- Im-3m niobium (110) contact to Fm-3m rubidium oxide (111): ML-r²SCAN+rVV10 with HSE06 band edges (remark: this method failed a lab check) electron barrier 2.08 eV
- Imm2 Cu$_2$SnTe$_3$ (010) contact to C2/m HgCdO$_2$ (11-1): ML-r²SCAN+rVV10 with HSE06 band edges (remark: this method failed a lab check) electron barrier 0.09 eV
- Im-3m molybdenum (110) contact to Cmcm dysprosium chloride (010): ML-r²SCAN+rVV10 with HSE06 band edges (remark: this method failed a lab check; 4f levels left out) electron barrier 0.36 eV
- I4$_1$md tantalum arsenide (103) contact to F-43m boron arsenide (111)B: ML-r²SCAN+rVV10 with HSE06 band edges (remark: this method failed a lab check) electron barrier 1.42 eV
- Fm-3m aluminum (100) contact to Pm-3m potassium magnesium hydride (100): ML-r²SCAN+rVV10 with HSE06 band edges (remark: this method failed a lab check) electron barrier 1.64 eV
- Im-3m niobium (110) contact to I-42d copper gallium diselenide (110): ML-r²SCAN+rVV10 with HSE06 band edges (remark: this method failed a lab check) electron barrier 0.22 eV
- I4/mcm dimolybdenum boride (101) contact to R-3m Ba$_3$P$_2$O$_8$ (0001): ML-r²SCAN+rVV10 with HSE06 band edges (remark: this method failed a lab check) electron barrier 2.55 eV
- Pm-3m LaPb$_3$ (110) contact to P6$_3$/mmc molybdenum diselenide (0001): ML-r²SCAN+rVV10 with HSE06 band edges (remark: this method failed a lab check) electron barrier 0.33 eV
- Pm-3m TmIn3(100) on R-3m Bi2Te3(0001): ML-r²SCAN+rVV10 with HSE06 band edges (remark: this method failed a lab check; 4f levels left out) electron barrier -0.85 eV
- Fm-3m platinum (100) contact to Fm-3m strontium telluride (100): ML-r²SCAN+rVV10 with HSE06 band edges (remark: this method failed a lab check) electron barrier 0.84 eV
- Pnma PtSi(011) on P-3m1 HfS2(0001): ML-r²SCAN+rVV10 with HSE06 band edges (remark: this method failed a lab check) electron barrier 0.24 eV
- Fm-3m gadolinium antimonide (100) contact to P-42$_1$m AgYTe$_2$ (100): ML-r²SCAN+rVV10 with HSE06 band edges (remark: this method failed a lab check; 4f levels left out) electron barrier 0.61 eV